Within ML-RPBE, the (10-10) surface of Pr2Ni12Rh7 in P-6 is found to have an adsorption energy of H by RPBE of -0.6 eV.
A (118) slab of strontium antimonide Sr₁₁Sb₁₀ in I4/mmm, no. 139 was studied in ML-RPBE, where its adsorption energy of H by RPBE equals -0.3 eV.